Surrogate-model predictions

[estimated r2SCAN+rVV10] Pm-3m SrTiO3(100) on P4/nmm CaHBr(001): ideal work of separation = 0.4 J m-2
[estimated r2SCAN+rVV10] Pm-3m ScAl3(100) on I4/mmm WSi2(001): ideal work of separation = 2.78 J m-2
[estimated r2SCAN+rVV10] hexagonal Zr2InN (0001) grown on rhombohedral RbLuO2 (0001) (remark: this method failed a lab check: work of separation): ideal work of separation = 0.61 J m-2
[estimated r2SCAN+rVV10] cubic InSb (110) grown on hexagonal CaP (10-10): ideal work of separation = 0.98 J m-2
[estimated r2SCAN+rVV10] cubic YMg (100) grown on cubic TbN (100) (remark: this method failed a lab check: work of separation): ideal work of separation = 2.13 J m-2
[estimated r2SCAN+rVV10] tetragonal ThCl4 (100) grown on tetragonal Th2N2Te (102): ideal work of separation = 0.3 J m-2
[estimated r2SCAN+rVV10] P63/mmc Mo2GaC(0001) on Cmcm Pd3Te2(110): ideal work of separation = 3.61 J m-2
[estimated r2SCAN+rVV10] P42/mnm CoGa3(100) on I4/mmm Sr3Ti2O7(001) (remark: this method failed a lab check: work of separation): ideal work of separation = 0.95 J m-2
[estimated r2SCAN+rVV10] cubic TmTl (111) grown on cubic Cu (110): ideal work of separation = 2.54 J m-2
[estimated r2SCAN+rVV10] orthorhombic SrNbO3 (010) grown on cubic Co2MnAl (100): ideal work of separation = 3.62 J m-2
[estimated r2SCAN+rVV10] cubic TiRe (111) grown on cubic PrH2 (111): ideal work of separation = 2.83 J m-2
[estimated r2SCAN+rVV10] Fd-3m LaRh2(110) on I4/mmm Ba3In2O6(001) (remark: this method failed a lab check: work of separation): ideal work of separation = 1.41 J m-2
[estimated r2SCAN+rVV10] cubic Co2FeAl (100) grown on cubic Cu3TaS4 (110) (remark: this method failed a lab check: work of separation): ideal work of separation = 1.95 J m-2
[estimated r2SCAN+rVV10] cubic SrTl (110) grown on tetragonal In (110): ideal work of separation = 1.28 J m-2
[estimated r2SCAN+rVV10] P63/mmc Ti2InN(0001) on Fm-3m Rh(100): ideal work of separation = 6.53 J m-2
[estimated r2SCAN+rVV10] cubic Yb (100) grown on cubic KMgF3 (110) (remark: this method failed a lab check: work of separation): ideal work of separation = 0.91 J m-2